Predictions of a model fitted to DFT for materials that may not exist (not first-principles results).

According to ML-r²SCAN+U+rVV10, the monoclinic SrVF5(6 0 -1) surface (C2/c, no. 15) (from the bulk band edges) has an ionization potential of 6.06 eV.